ML estimates for real and hypothetical materials (not simulated directly).

We ran ML-DFT (PBEsol) on Hf2NiZn3 (R-3m) and found that its estimated band gap is 0.00 eV.
We ran ML-DFT (r2SCAN) on Ca<sub>3</sub>Ho<sub>42</sub>Zn<sub>7</sub>Sb<sub>4</sub>Pd<sub>11</sub> (I4/mmm) and found that its bulk modulus is 62 GPa.
We ran ML-hybrid DFT (HSE06) on MgSc<sub>3</sub>ZrN<sub>5</sub> (P6<sub>1</sub>) and found that its estimated band gap is 1.30 eV.
We ran ML-r²SCAN+rVV10 on Na (110) on a ZnO (11−20) substrate (remark: this method failed a lab check) and found that its work of separation is 1.00 J/m².
We ran ML-r²SCAN+rVV10 on Ni3Bi4Te2 (Pbcm) and found that its shear modulus is 22.9 GPa.
We ran ML-DFT (r2SCAN) on the Li<sub>6</sub>ScMg<sub>6</sub>AlP<sub>8</sub> (110) surface (F-43m) (from the bulk band edges) and found that its ionization energy is 4.80 eV.
When K<sub>10</sub>LiPdAu<sub>2</sub>O<sub>4</sub> (P4/mmm) is calculated with ML-hybrid DFT (HSE06), the estimated band gap is 0.08 eV.
When Cs<sub>4</sub>In<sub>6</sub>Pb<sub>3</sub>Sb<sub>8</sub> (F23) (temperature: 300) is calculated with ML-DFT (r2SCAN), the mean lattice thermal conductivity with one isotope of each element at 300 K by the Boltzmann equation in r2SCAN is 0.40 W/(m K).